Compound; Symmetry; Case; Functional; Remark; Charge-state transition level (+1/0) referenced to the VBM [eV]
Mg₃Cd₂Mo₅S₂₀; Imm2, #44; V_S; ML-r²SCAN with HSE06 band edges; further charges may be stable; 0.79